Within ML-DFT (r2SCAN), trigonal B₆LaMg₂Os₉ [#164] is found to have a plasma frequency ωp of 3.8 eV.

Within ML-r²SCAN+rVV10, tetragonal BiTi₂ [#139] is found to have a plasma frequency ωp of 2.6 eV.

Within ML-DFT (r2SCAN), tetragonal As₃La₄Se [#139] is found to have a plasma frequency ωp of 3.3 eV.

Within ML-r²SCAN+rVV10, from the Fermi surface, hexagonal TaZn₆Zr₂ [#191] is found to have a ⟨ωp⟩ of 3.8 eV.

Ca3Mg7In3BPd3 [C2/m] was studied in ML-DFT (r2SCAN), where its plasma frequency ωp equals 3.9 eV.

Cu3Te8Pt12S16 [P-4] was studied in ML-DFT (r2SCAN), where its plasma frequency ωp equals 1.4 eV.

Within ML-DFT (r2SCAN), monoclinic FePt₈Zn₂ [#12] is found to have a plasma frequency ωp of 3.1 eV.

tetragonal GaIr₂SiSr [#129] was studied in ML-DFT (r2SCAN), where its plasma frequency ωp equals 4.1 eV.

rhombohedral Ga₅Mg₆N [#167] was studied in ML-DFT (r2SCAN), where its plasma frequency ωp equals 4.0 eV.

trigonal Ag₆Sr₂Y [#156] was studied in ML-DFT (r2SCAN), where its plasma frequency ωp equals 3.8 eV.

monoclinic AlSi₅Te₆ [#12] was studied in ML-r²SCAN+rVV10, where its plasma frequency ωp equals 3.4 eV.

Within ML-DFT (r2SCAN), Ba4Cu3Au [Pmm2] is found to have a plasma frequency ωp of 3.2 eV.

monoclinic Bi₃InPd [#12] was studied in ML-r²SCAN+rVV10, where its plasma frequency ωp equals 4.1 eV.

monoclinic Au₇Ga₆Sn₁₁Zn [#15] was studied in ML-r²SCAN, from the Fermi surface, where its ⟨ωp⟩ equals 4.3 eV.

Within ML-DFT (r2SCAN), trigonal Co₆Cu₅MnPt₄Y₈ [#162] is found to have a plasma frequency ωp of 2.4 eV.

Within ML-DFT (r2SCAN), Eu3Al22FeCo2Ni15 [Fd-3m] is found to have a plasma frequency ωp of 2.3 eV.

Within ML-DFT (r2SCAN), YPd2Cu [P4/mmm] is found to have a plasma frequency ωp of 3.6 eV.

tetragonal Fe₃H [#129] was studied in ML-DFT (r2SCAN), where its plasma frequency ωp equals 5.4 eV.

orthorhombic Er₄GaS₂ [#63] was studied in ML-DFT (r2SCAN), where its plasma frequency ωp equals 2.5 eV.

rhombohedral Hf₄MgS₈ [#166] was studied in ML-DFT (r2SCAN), where its plasma frequency ωp equals 3.3 eV.

tetragonal IrRhV₄ [#123] was studied in ML-DFT (r2SCAN), where its plasma frequency ωp equals 4.2 eV.

trigonal Ga₉In₂Ir₂PdSb [#164] was studied in ML-DFT (r2SCAN), where its plasma frequency ωp equals 4.5 eV.

tetragonal Ac₃Cu₆Sr₂Zn₄ [#97] was studied in ML-DFT (r2SCAN), where its plasma frequency ωp equals 3.5 eV.

tetragonal AlIn₂Mg₅ [#140] was studied in ML-DFT (r2SCAN), where its plasma frequency ωp equals 5.8 eV.

Within ML-DFT (r2SCAN), orthorhombic Au₃Zn₄ [#63] is found to have a plasma frequency ωp of 6.9 eV.

Within ML-DFT (r2SCAN), MnZn8Pd3Pt [P3m1] is found to have a plasma frequency ωp of 4.8 eV.

cubic Nb₂O₄Si [#227] was studied in ML-r²SCAN, from the Fermi surface, where its ⟨ωp⟩ equals 1.8 eV.

tetragonal Pt₄Si [#114] was studied in ML-DFT (r2SCAN), where its plasma frequency ωp equals 3.8 eV.

Within ML-r²SCAN+rVV10, orthorhombic GeLi₂Se₅Y [#36] is found to have a plasma frequency ωp of 2.4 eV.

Within ML-DFT (r2SCAN), tetragonal Ca₂Ge₂NiRh [#115] is found to have a plasma frequency ωp of 3.6 eV.

tetragonal InZn₄Zr₅ [#123] was studied in ML-DFT (r2SCAN), where its plasma frequency ωp equals 2.7 eV.

orthorhombic BaHgNi [#62] was studied in ML-DFT (r2SCAN), where its plasma frequency ωp equals 2.7 eV.